Estimates for ideal, clean interfaces

Crystal	Theory	Remark	W_sep [J m⁻²]
tetragonal RuO2 (101) grown on tetragonal Cu2WS4 (001)	ML-r2SCAN+rVV10	this method failed a lab check: work of separation	0.3
cubic YRh2 (110) grown on orthorhombic PtSi (101)	ML-r2SCAN+rVV10	-	3.6
monoclinic ScTaO4 (110) grown on cubic La2Sn2O7 (100)	ML-r2SCAN+rVV10	-	1.4
rhombohedral Sr2NI (0001) grown on tetragonal Ba3In2O6 (001)	ML-r2SCAN+rVV10	-	0.2
cubic HoTl (110) grown on cubic Gd2O3 (110)	ML-r2SCAN+rVV10	this method failed a lab check: work of separation	1.9
tetragonal Ba2PbO4 (112) grown on cubic AlSb (110)	ML-r2SCAN+rVV10	-	2.1
I41md TaAs(103) on P21/m HfS3(001)	ML-r2SCAN+rVV10	this method failed a lab check: work of separation	0.6
rhombohedral KLuS2 (10-14) grown on rhombohedral NaInSe2 (10-14)	ML-r2SCAN+rVV10	-	0.9